Machine-learning estimates, not calculations

Compound; Theory; Remark; Work of separation per unit area [J/m^2]
AuSn(0001) [P63/mmc] grown on TiAl(101) [P4/mmm]; estimated r2SCAN+rVV10; -; 2.8
MoP(0001) [P-6m2] grown on NdSe2(10-2) [P21/c]; estimated r2SCAN+rVV10; this method failed a lab check: work of separation; 2.7
V3Sb(111) [Pm-3n] grown on ZrSiO4(100) [I41/amd]; estimated r2SCAN+rVV10; this method failed a lab check: work of separation; 1.6
NbRu(111) [P4/mmm] grown on Zr(0001) [P63/mmc]; estimated r2SCAN+rVV10; -; 4.7